Formula & Space group & Functional & Formation enthalpy [eV per atom] \\
\hline
Ta3Al2N & P4132 & ML-PBEsol & -0.72 \\
RbNaLiCuTe2 & P-4m2 & ML-HSE06+D3 & -0.90 \\
rhombohedral NpPb₆O₆ & R3̄ & ML-r2SCAN+U & -1.55 \\
rhombohedral TaMgCu₃Y & R3m & ML-r2SCAN & -0.05 \\